Surrogate-model predictions for possibly hypothetical materials (not first-principles results):

We ran ML-r2SCAN+rVV10 shifted to the HSE06 gap on C₂H₈N₄O₄Se (P1̄) and found that its birefringence at 589 nm is 0.230.
When Li₃Ca₃La₂YS₉ (C2/m) is calculated with ML-r2SCAN shifted to the HSE06 gap, the birefringence at 589 nm is 0.052.
We ran ML-r2SCAN shifted to the HSE06 gap on Li₆Nb₂Al₂Co₄Te₄O₂₅ (P1̄) and found that its birefringence at 589 nm is 0.115.
When BaSbAsO₆ (P312) is calculated with ML-r2SCAN shifted to the HSE06 gap, the birefringence at 589 nm is 0.037.
We ran ML-r2SCAN shifted to the HSE06 gap on BeMgF₄ (Cmc2₁) and found that its birefringence at 589 nm is 0.0061.
When Ag₂HfCl₆ (P4₁22) is calculated with ML-r2SCAN+rVV10 shifted to the HSE06 gap, the birefringence at 589 nm is 0.0120.
When S₃₀H₁₈N₄ (P1̄) is calculated with ML-r2SCAN+rVV10 shifted to the HSE06 gap, the birefringence at 589 nm is 0.31.
When CsAsPo2 (P31) is calculated with ML-r2SCAN+rVV10 shifted to the HSE06 gap, the birefringence at 589 nm is 0.85.
We ran ML-r2SCAN shifted to the HSE06 gap on Mg2TiIrO6 (P-3) and found that its birefringence at 589 nm is 0.72.
We ran ML-r2SCAN shifted to the HSE06 gap on CsK₂MnF₅ (Immm) and found that its birefringence at 589 nm is 0.0051.
We ran ML-r2SCAN+U shifted to the HSE06 gap on PbFe₂(PO₄)₂ (P3₁21) and found that its birefringence at 589 nm is 0.0109.
We ran ML-r2SCAN+U+rVV10 shifted to the HSE06 gap on VCl₅ (P1̄) and found that its birefringence at 589 nm is 0.64.
When C₈H₉AuO₂ (Cmc2₁) is calculated with ML-r2SCAN+rVV10 shifted to the HSE06 gap, the birefringence at 589 nm is 0.241.
We ran ML-r2SCAN+rVV10 shifted to the HSE06 gap on Re₂O₇ (Pbca) and found that its birefringence at 589 nm is 0.046.
When Cu17Sr7O24 (Pmm2) is calculated with ML-r2SCAN shifted to the HSE06 gap, the birefringence at 589 nm is 0.94.
When Pb₃O₂(SO₃) (Aea2) is calculated with ML-r2SCAN+rVV10 shifted to the HSE06 gap, the birefringence at 589 nm is 0.054.
We ran ML-r2SCAN shifted to the HSE06 gap on Ra₃CuNb₂O₉ (Cmc2₁) and found that its birefringence at 589 nm is 0.056.
When V4Ga3BO16 (P2/m) is calculated with ML-r2SCAN+U shifted to the HSE06 gap, the birefringence at 589 nm is 0.143.
When Pb₂YPaO₆ (C2/m) is calculated with ML-r2SCAN shifted to the HSE06 gap, the birefringence at 589 nm is 0.042.
When K₃LaAc₂S₆ (C2/m) is calculated with ML-r2SCAN+rVV10 shifted to the HSE06 gap, the birefringence at 589 nm is 0.130.
When Sb4As2Se3S6 (R-3m) is calculated with ML-r2SCAN+rVV10 shifted to the HSE06 gap, the birefringence at 589 nm is 0.97.
When FrRbMgPo2 (I-4m2) is calculated with ML-r2SCAN+rVV10 shifted to the HSE06 gap, the birefringence at 589 nm is 0.044.
We ran ML-r2SCAN+rVV10 shifted to the HSE06 gap on ZnF₂ (P6̄2m) and found that its birefringence at 589 nm is 0.0109.
When CaPbSb2O6 (P-1) is calculated with ML-r2SCAN shifted to the HSE06 gap, the birefringence at 589 nm is 0.086.
When CuPuCl₆ (C2/m) is calculated with ML-r2SCAN+rVV10 shifted to the HSE06 gap, the birefringence at 589 nm is 0.37.
When Ag₂ZrW₃O₁₂ (C2) is calculated with ML-r2SCAN shifted to the HSE06 gap, the birefringence at 589 nm is 0.131.
We ran ML-r2SCAN shifted to the HSE06 gap on SnGe3F16 (I41/amd) and found that its birefringence at 589 nm is 0.0068.
When K2CeScS4 (P2/m) is calculated with ML-r2SCAN+rVV10 shifted to the HSE06 gap, the birefringence at 589 nm is 0.164.
When MnAu₃O₄H₄ (Pm) is calculated with ML-r2SCAN+U shifted to the HSE06 gap, the birefringence at 589 nm is 0.51.
When Sn₃N₄ (P31c) is calculated with ML-r2SCAN shifted to the HSE06 gap, the birefringence at 589 nm is 0.029.
We ran ML-r2SCAN+rVV10 shifted to the HSE06 gap on Rb₂UY₂Se₆ (C2/m) and found that its birefringence at 589 nm is 0.202.
We ran ML-r2SCAN shifted to the HSE06 gap with spin–orbit coupling on CaI2 (P-3m1) and found that its birefringence at 589 nm is 0.0229.